Values estimated by a neural network for possibly hypothetical materials (not calculations):

ML-r2SCAN gives Be2OS in Cm an absolute value of the hydrostatic piezoelectric charge coefficient of 0.50 pC/N.
ML-r2SCAN gives Li2Bi2GeS6 in Fdd2 an absolute value of the hydrostatic piezoelectric charge coefficient of 14.24 pC/N.
ML-r²SCAN+rVV10 and r²SCAN gives InAlTe3 (indium aluminum telluride) in Cmc2_1 an absolute value of the hydrostatic piezoelectric charge coefficient of 2.19 pC/N.
ML-r²SCAN+rVV10 and r²SCAN predicts that AlGeAsSe in P3m1 has an absolute value of the hydrostatic piezoelectric charge coefficient of 2.29 pC/N.
ML-r²SCAN+U and HSE06 gives MnPd3O8 (manganese palladium oxide) in Cm an absolute value of the hydrostatic piezoelectric charge coefficient of 2.30 pC/N.
ML-r²SCAN+rVV10 and r²SCAN predicts that AgZnGaO3 in Cm has an absolute value of the hydrostatic piezoelectric charge coefficient of 0.88 pC/N.
ML-r²SCAN+U and HSE06 predicts that NiTeF6 in Pm has an absolute value of the hydrostatic piezoelectric charge coefficient of 9.95 pC/N.
ML-r2SCAN gives Lu(HCO2)3 in R3m an absolute value of the hydrostatic piezoelectric charge coefficient of 1.69 pC/N.
ML-r2SCAN predicts that Hg4BeS5 (mercury beryllium sulfide) in I-4 has an absolute value of the hydrostatic piezoelectric charge coefficient of 0.18 pC/N.
ML-r²SCAN+rVV10 and r²SCAN predicts that BaCaTeSe in R3m has an absolute value of the hydrostatic piezoelectric charge coefficient of 0.48 pC/N.
ML-r2SCAN gives BiSi2Se6 in C2 an absolute value of the hydrostatic piezoelectric charge coefficient of 15.13 pC/N.
ML-r2SCAN predicts that ZnGa2GeP4 in I-42m has an absolute value of the hydrostatic piezoelectric charge coefficient of 0.00 pC/N.
ML-r²SCAN+U and HSE06 predicts that ZnCrSeF5 in P1 has an absolute value of the hydrostatic piezoelectric charge coefficient of 9.27 pC/N.
ML-r2SCAN gives Ag2InBSe4 in I-4 an absolute value of the hydrostatic piezoelectric charge coefficient of 0.00 pC/N.
ML-r²SCAN+rVV10 and r²SCAN gives Cs2Se3 (cesium selenide) in Cmc2_1 an absolute value of the hydrostatic piezoelectric charge coefficient of 6.04 pC/N.
ML-r2SCAN gives Zn2HfSiP4 in I-4 an absolute value of the hydrostatic piezoelectric charge coefficient of 0.00 pC/N.
ML-r²SCAN+U and HSE06 predicts that ZnFeBeF6 in C2 has an absolute value of the hydrostatic piezoelectric charge coefficient of 0.86 pC/N.
ML-r2SCAN gives MgAl4As4Te in R3m an absolute value of the hydrostatic piezoelectric charge coefficient of 0.18 pC/N.
ML-r²SCAN+rVV10 and r²SCAN predicts that Ga2S3 (gallium sulfide) in Cc has an absolute value of the hydrostatic piezoelectric charge coefficient of 1.96 pC/N.
ML-r²SCAN+rVV10 and r²SCAN predicts that HfSiSe4 in P-42c has an absolute value of the hydrostatic piezoelectric charge coefficient of 0.89 pC/N.
ML-r2SCAN predicts that BaAl2O4 (barium aluminum oxide) in P1 has an absolute value of the hydrostatic piezoelectric charge coefficient of 5.53 pC/N.
ML-r²SCAN+rVV10 and r²SCAN gives YAgSeS in P2_1 an absolute value of the hydrostatic piezoelectric charge coefficient of 0.52 pC/N.
ML-r2SCAN gives GdCu2InCr8S16 in R3m an absolute value of the hydrostatic piezoelectric charge coefficient of 0.34 pC/N.
ML-r²SCAN+rVV10 and r²SCAN predicts that HfGePd2Pb15O22 in I-4 has an absolute value of the hydrostatic piezoelectric charge coefficient of 0.75 pC/N.